Ge0.15625Si0.84375/Si0.46875Ge0.5Sn0.03125, pseudomorphic on Si0.25Ge0.75(001)
functional: ML-HSE06 + SOC
remark: this method failed a lab check
conduction band step from Si0.84375Ge0.15625 to Si0.46875Ge0.5Sn0.03125: 0.40 eV

In0.3125Al0.6875As0.3125P0.6875/Ga0.5625In0.4375As, pseudomorphic on In0.0625Al0.9375As(001)
functional: ML-HSE06 + SOC
remark: this method failed a lab check
conduction band step from In0.3125Al0.6875As0.3125P0.6875 to In0.4375Ga0.5625As: -0.47 eV

Cd0.125Zn0.875O/In0.3125Al0.6875N on AlN(0001)
functional: ML-HSE06 + SOC
remark: this method failed a lab check
conduction band step from Cd0.125Zn0.875O to In0.3125Al0.6875N: 0.44 eV

In0.6875Ga0.3125P/AlAs0.625Sb0.375 on GaAs(001)
functional: ML-HSE06 + SOC
remark: this method failed a lab check
conduction band step from In0.6875Ga0.3125P to AlAs0.625Sb0.375: 0.10 eV

Ga0.6875In0.3125As/Ga0.0625Al0.9375As, pseudomorphic on InP(001)
functional: ML-HSE06 + SOC
remark: this method failed a lab check
conduction band step from In0.3125Ga0.6875As to Al0.9375Ga0.0625As: 0.60 eV

Mg0.9375Cd0.0625S/ZnSe, pseudomorphic on Si0.75Ge0.25(001)
functional: ML-HSE06 + SOC
remark: this method failed a lab check
conduction band step from Cd0.0625Mg0.9375S to ZnSe: -0.34 eV

Cd0.5625Zn0.4375Se/In0.25Al0.75P0.625Sb0.375, pseudomorphic on InP(001)
functional: ML-HSE06 + SOC
remark: this method failed a lab check
conduction band step from Zn0.4375Cd0.5625Se to In0.25Al0.75P0.625Sb0.375: 0.62 eV

GaAs0.3125Sb0.6875/Al0.6875Ga0.3125As0.25Sb0.75 on In0.75Al0.25As(001)
functional: ML-HSE06 + SOC
remark: this method failed a lab check
conduction band step from GaAs0.3125Sb0.6875 to Al0.6875Ga0.3125As0.25Sb0.75: 0.56 eV

In0.375Ga0.625P0.375Sb0.625/In0.4375Ga0.5625As0.9375P0.0625, pseudomorphic on Si(001)
functional: ML-HSE06 + SOC
remark: this method failed a lab check
conduction band step from In0.375Ga0.625P0.375Sb0.625 to In0.4375Ga0.5625As0.9375P0.0625: -0.18 eV

Al0.6875Ga0.3125As0.4375P0.5625/Si0.78125Ge0.09375Sn0.125, pseudomorphic on GaAs(001)
functional: ML-HSE06 + SOC
remark: this method failed a lab check
conduction band step from Al0.6875Ga0.3125As0.4375P0.5625 to Si0.78125Ge0.09375Sn0.125: -0.18 eV

In0.625Ga0.375As/In0.1875Al0.5Ga0.3125As0.3125Sb0.6875 on GaAs0.25Sb0.75(001)
functional: ML-HSE06 + SOC
remark: this method failed a lab check
conduction band step from In0.625Ga0.375As to In0.1875Al0.5Ga0.3125As0.3125Sb0.6875: 1.04 eV

Hg0.0625Cd0.9375S0.25Se0.75/Hg0.3125Cd0.6875S0.0625Te0.9375 on In0.25Ga0.75As(001)
functional: ML-HSE06 + SOC
remark: this method failed a lab check
conduction band step from Hg0.0625Cd0.9375S0.25Se0.75 to Hg0.3125Cd0.6875S0.0625Te0.9375: 0.28 eV

In0.8125Ga0.1875As0.1875P0.8125/In0.3125Ga0.6875As0.8125P0.1875, pseudomorphic on GaAs0.75P0.25(001)
functional: ML-HSE06 + SOC
remark: this method failed a lab check
conduction band step from In0.8125Ga0.1875As0.1875P0.8125 to In0.3125Ga0.6875As0.8125P0.1875: 0.01 eV

In0.75Ga0.25As0.4375P0.5625/In0.4375Al0.375Ga0.1875As, pseudomorphic on InP(110)
functional: ML-HSE06 + SOC
remark: this method failed a lab check
conduction band step from In0.75Ga0.25As0.4375P0.5625 to In0.4375Al0.375Ga0.1875As: 0.22 eV

Zn0.625Mg0.375S0.875Se0.125/ZnSe, pseudomorphic on GaAs(001)
functional: ML-HSE06 + SOC
remark: this method failed a lab check
conduction band step from Zn0.625Mg0.375S0.875Se0.125 to ZnSe: -0.24 eV

Si0.375In0.53125Sn0.09375/Ge0.5Si0.5, pseudomorphic on Si0.75Ge0.25(001)
functional: ML-HSE06 + SOC
remark: this method failed a lab check
conduction band step from Si0.375In0.53125Sn0.09375 to Si0.5Ge0.5: 0.24 eV